These calculated values have been blurred a little, so none is exact

beta-gallium(III) oxide, complex of a hafnium substitutional on gallium and an iron substitutional on gallium / approximate HSE / (0/+) CTL above the VBM: 3.04 eV
4H-silicon carbide (P63mc), complex of oxygen at an interstitial site and a scandium substitutional on silicon / approximate HSE / (0/+) CTL above the VBM: 0.97 eV
monoclinic hafnia (P21/c), complex of hydrogen at an interstitial site and hydrogen at an interstitial site / approximate HSE / (2−/0) CTL above the VBM: 4.45 eV
wurtzite gallium(III) nitride, complex of a calcium substitutional on gallium and a calcium substitutional on gallium / approximate HSE (remark: the host may rearrange around Ca_Ga–Ca_Ga(+1)) / (−/+) CTL above the VBM: 0.64 eV
monoclinic ZrO2 (P21/c), N on O's site next to Ti on Zr's site / approximate HSE / (2−/−) CTL above the VBM: 4.18 eV
beta-silicon nitride, complex of a silicon antisite on the nitrogen site and a magnesium substitutional on silicon / approximate HSE / (−/0) CTL above the VBM: 3.37 eV
wurtzite zinc(II) oxide (P63mc), complex of a sulfur substitutional on oxygen and a nitrogen substitutional on oxygen / approximate HSE (remark: N_O–S_O can rearrange into a lower defect) / (0/+) CTL above the VBM: 1.16 eV
alpha-aluminum oxide (R-3c), complex of an oxygen vacancy defect and a gallium substitutional on aluminum / approximate HSE / (2−/−) CTL above the VBM: 7.24 eV